ML estimates (not first-principles results).

Within ML-r2SCAN with hybrid band edges, the AlPO4–GaSb interface (remark: a learned potential made the glass; this method failed a lab check) is found to have an electron injection barrier of 3.80 eV. Within ML-r2SCAN+rVV10 with HSE06 band edges, tetragonal CuBSe2 (110) on cubic GaSb (110) is found to have a valence band discontinuity ΔE_v (positive if higher in CuBSe2) of -0.71 eV. a-Ge11Si10As24Se55 (at.%) was studied in ML-r²SCAN (remark: a learned potential made the glass), where its ε_s equals 9.0. Within ML-r2SCAN+D3, a-Ge28Si28S44 (at.%) (remark: a learned potential made the glass) is found to have a form. energy of -0.26 eV atom⁻¹. Within ML-r2SCAN+U and HSE06, Ba3Sr4CaF16 (space group Pbcm) is found to have an ε_s of 8.9. a Pb (111)/MgO (001) stack was studied in ML-r2SCAN+rVV10 (remark: this method failed a lab check), where its separation work equals 0.42 J/m². Within ML-r²SCAN, Hf2PuN4 (space group Cmcm) is found to have an ε_s of 59.1. Within ML-GGA-PBEsol, CaYAl5Au5 (space group C2/m) is found to have a formation energy of -0.64 eV atom⁻¹.